Hf3Co2CuIn3 [P-62m] by ML-r²SCAN => DOS at the Fermi level (SOC included) 0.209 per eV per atom
Sc2Ga3 [No. 43] by ML-r²SCAN => interband contribution to ε_2 at 2 eV 19.9
Sr3P2O8(0001)/YSF(0001) heterointerface by ML-r2SCAN+rVV10 with HSE06 band edges => conduction band offset (film relative to the substrate) 4.22 eV
CsKSnCl2F2 [No. 8] by ML-r2SCAN+rVV10 => hole density-of-states effective mass 2.71 mₑ
ordered Ta1.5Nb1.5W [No. 47] by ML-r²SCAN => Im(ε) at 633 nm 16.4
MgAgAl [No. 74] by ML-r²SCAN => elastic anisotropy index Aᵁ 0.211
ZrSi(010)/NiAl(110) stack by ML-r2SCAN+rVV10 => ΔΦ (film relative to the substrate) -0.39 eV
BaMn(PO4)2 [No. 12] by ML-HSE06 => normal-incidence reflectance below the band gap 0.091
ScCuAuZn [No. 216] by ML-r²SCAN => zero-point energy 24.2 meV atom⁻¹
germanium carbide (GeC) [No. 166], calculated at 300 K by ML-r²SCAN => percentage contribution of tunneling to thermal conductivity 0.2
CHF2KO4S2 [No. 14] by ML-r²SCAN => 11 component of the elastic stiffness tensor in Voigt notation 29 GPa
a-B–Si–Zr–O–N (18 at.% B, 12.8 at.% Si, 9.2 at.% Zr, 38.4 at.% O and 21.6 at.% N) by ML-r2SCAN with HSE06's shift (remark: a learned potential made the glass; this method failed a lab check) => index of refraction (n) for 633 nm light 1.868